Properties predicted by machine learning for real and hypothetical materials (not first-principles results):

Ta<sub>5</sub>VCrCo<sub>8</sub>Pd<sub>5</sub> [P3m1] / ML-DFT-r2SCAN / abs. cross section per particle volume (small sphere in water, 700–1350 nm): 3.42 μm²/μm³
MgZr<sub>15</sub>Al<sub>6</sub>Sn<sub>12</sub> [Cmm2] / ML-DFT-r2SCAN / abs. cross section per particle volume (small sphere in water, 700–1350 nm): 5.04 μm²/μm³
Ta<sub>9</sub>Ni<sub>3</sub>PdAu<sub>4</sub> [C2/m] / ML-DFT-r2SCAN / abs. cross section per particle volume (small sphere in water, 700–1350 nm): 4.30 μm²/μm³
Zr<sub>2</sub>Ru<sub>5</sub>YB<sub>2</sub> [P4/mbm] / ML-DFT-r2SCAN / abs. cross section per particle volume (small sphere in water, 700–1350 nm): 5.98 μm²/μm³
ordered In<sub>0.75</sub>Ga<sub>0.25</sub>Ni<sub>3</sub>Sb [C2/m] / ML-r²SCAN+rVV10 / abs. cross section per particle volume (small sphere in water, 700–1350 nm): 4.74 μm²/μm³
BaPdZn<sub>2</sub> [Cmcm] / ML-DFT-r2SCAN / abs. cross section per particle volume (small sphere in water, 700–1350 nm): 5.55 μm²/μm³
Sr<sub>4</sub>Tm<sub>4</sub>GaIr<sub>7</sub> [F-43m] / ML-DFT-r2SCAN / abs. cross section per particle volume (small sphere in water, 700–1350 nm): 4.95 μm²/μm³
InCa<sub>2</sub>Si<sub>2</sub> [P2<sub>1</sub>/m] / ML-DFT-r2SCAN / abs. cross section per particle volume (small sphere in water, 700–1350 nm): 5.72 μm²/μm³
Sc<sub>6</sub>Ir<sub>2</sub>Ga [Immm] / ML-DFT-r2SCAN / abs. cross section per particle volume (small sphere in water, 700–1350 nm): 4.80 μm²/μm³
BaAuGa2Si [Imm2] / ML-DFT-r2SCAN / abs. cross section per particle volume (small sphere in water, 700–1350 nm): 5.92 μm²/μm³
TaVMo<sub>2</sub> [Pmma] / ML-DFT-r2SCAN / abs. cross section per particle volume (small sphere in water, 700–1350 nm): 4.02 μm²/μm³
Ba6ZnGa2Ag8 [P-6m2] / ML-DFT-r2SCAN / abs. cross section per particle volume (small sphere in water, 700–1350 nm): 6.48 μm²/μm³